Approximate values: calculated results with some random noise added.

Note that the approximate r2SCAN+rVV10 work of separation for the BaO-terminated BaZrO₃(001)/Ag(001) interface (remark: this method failed a lab check: a work of adhesion's change between two substrates) is 0.94 J/m².
Density functional theory with approximate r2SCAN+rVV10 puts the work of separation for the NbGa₃(101)/TiSe₂(0001) interface at about 1.22 J/m².
Question: For the InBr(110)/ScAuSn(110) interface, what is the work of separation in approximate r2SCAN+rVV10? Answer: about 1.67 J/m².
We consider the BaHBr(001)/BaMg₂P₂(0001) interface, for which the approximate r2SCAN+rVV10 work of separation is about 0.13 J/m².
For reference, the approximate r2SCAN+rVV10 work of separation for the TeO₂(101)/hexagonal BN(0001) interface is 0.04 J/m².
